Surrogate-model predictions

estimated r2SCAN+rVV10 run on I4/mmm Tb2O2Te(103) on I4/mmm Bi2O2Te(103) finished: work of separation (WoS) = 1.29 J m-2
estimated r2SCAN+rVV10 run on tetragonal TiAl (110) with a hexagonal Tc (10-11) overlayer finished: work of separation (WoS) = 4.81 J m-2
estimated r2SCAN+rVV10 run on tetragonal Ca4P2O (001) with a cubic TbZn (100) overlayer (remark: this method failed a lab check: work of separation) finished: work of separation (WoS) = 1.39 J m-2
estimated r2SCAN+rVV10 run on orthorhombic BaGeO3 (001) with a cubic CuI (100) overlayer finished: work of separation (WoS) = 0.53 J m-2
estimated r2SCAN+rVV10 run on hexagonal LiO (0001) with a hexagonal Mg (10-10) overlayer (remark: this method failed a lab check: work of separation) finished: work of separation (WoS) = 10.52 J m-2
estimated r2SCAN+rVV10 run on tetragonal Hf3Te2 (001) with an orthorhombic CuTe (001) overlayer finished: work of separation (WoS) = 0.32 J m-2
estimated r2SCAN+rVV10 run on Pnnm OsSb2(010) on Pmn21 Te2SO7(010) finished: work of separation (WoS) = 0.29 J m-2
estimated r2SCAN+rVV10 run on tetragonal ZnF2 (101) with a cubic ZrN (100) overlayer (remark: this method failed a lab check: work of separation) finished: work of separation (WoS) = 1.73 J m-2
estimated r2SCAN+rVV10 run on monoclinic LaTaO4 (100) with a monoclinic Pd5B2 (100) overlayer (remark: this method failed a lab check: work of separation) finished: work of separation (WoS) = 1.13 J m-2
estimated r2SCAN+rVV10 run on tetragonal BaHCl (001) with a cubic K (100) overlayer (remark: this method failed a lab check: work of separation) finished: work of separation (WoS) = 0.17 J m-2
estimated r2SCAN+rVV10 run on hexagonal LaCu2 (10-11) with a cubic ZrW2 (100) overlayer finished: work of separation (WoS) = 3.44 J m-2
estimated r2SCAN+rVV10 run on orthorhombic Al4CO4 (010) with an orthorhombic PdSe2 (001) overlayer finished: work of separation (WoS) = 0.27 J m-2
estimated r2SCAN+rVV10 run on hexagonal Ti (0001) with a cubic Cs (111) overlayer finished: work of separation (WoS) = 0.68 J m-2
estimated r2SCAN+rVV10 run on cubic InP (100) with a tetragonal SrS2 (001) overlayer finished: work of separation (WoS) = 2.11 J m-2
estimated r2SCAN+rVV10 run on Pm-3m HfRu(110) on P63/mmc MoSe2(0001) (remark: this method failed a lab check: work of separation) finished: work of separation (WoS) = 1.36 J m-2
estimated r2SCAN+rVV10 run on orthorhombic RuAl2 (111) with a cubic TaN (100) overlayer (remark: this method failed a lab check: work of separation) finished: work of separation (WoS) = 2.26 J m-2
estimated r2SCAN+rVV10 run on cubic Ca4Al6O13 (100) with a cubic GaN (100) overlayer finished: work of separation (WoS) = 2.44 J m-2
estimated r2SCAN+rVV10 run on tetragonal Cs2HgO2 (001) with a cubic SrHg (100) overlayer (remark: this method failed a lab check: work of separation) finished: work of separation (WoS) = 0.32 J m-2
estimated r2SCAN+rVV10 run on trigonal CaZn2As2 (0001) with a rhombohedral KDyS2 (10-11) overlayer finished: work of separation (WoS) = 0.5 J m-2
estimated r2SCAN+rVV10 run on tetragonal NbP (103) with a cubic HfIr3 (100) overlayer finished: work of separation (WoS) = 4.72 J m-2
estimated r2SCAN+rVV10 run on orthorhombic BaSi2O5 (100) with a hexagonal AcCl3 (10-10) overlayer finished: work of separation (WoS) = 0.65 J m-2
estimated r2SCAN+rVV10 run on rhombohedral Ca2PI (10-14) with a tetragonal BaTiO3 (100) overlayer finished: work of separation (WoS) = 1.03 J m-2
estimated r2SCAN+rVV10 run on rhombohedral Ge4As2Te7 (0001) with a tetragonal KInTe2 (100) overlayer finished: work of separation (WoS) = 0.24 J m-2
estimated r2SCAN+rVV10 run on orthorhombic BaBr2 (001) with a hexagonal Er (0001) overlayer (remark: this method failed a lab check: work of separation) finished: work of separation (WoS) = 0.74 J m-2
estimated r2SCAN+rVV10 run on tetragonal CuAu (001) with a rhombohedral Pd20Te7 (01-12) overlayer finished: work of separation (WoS) = 2.89 J m-2
estimated r2SCAN+rVV10 run on P63/mmc ZrNi3(10-10) on P-3c1 Mg4Nb2O9(0001) (remark: this method failed a lab check: work of separation) finished: work of separation (WoS) = 1.78 J m-2
estimated r2SCAN+rVV10 run on Cmcm ScGe(010) on Fm-3m Co(110) finished: work of separation (WoS) = 2.87 J m-2
estimated r2SCAN+rVV10 run on Pm-3m ScPt3(111) on P63/mmc Ta3AlC2(0001) finished: work of separation (WoS) = 4.94 J m-2
estimated r2SCAN+rVV10 run on hexagonal K3Bi (0001) with a cubic ErMg (111) overlayer (remark: this method failed a lab check: work of separation) finished: work of separation (WoS) = 0.77 J m-2
estimated r2SCAN+rVV10 run on rhombohedral CaPtF6 (11-20) with a monoclinic Ga4GeO8 (20-1) overlayer finished: work of separation (WoS) = 1.06 J m-2
estimated r2SCAN+rVV10 run on R-3m Al4C3(0001) on P21/c Ag2SiS3(10-1) finished: work of separation (WoS) = 0.54 J m-2
estimated r2SCAN+rVV10 run on trigonal Pr2O2S (01-11) with a tetragonal Hf3Ge2 (111) overlayer (remark: this method failed a lab check: work of separation) finished: work of separation (WoS) = 1.55 J m-2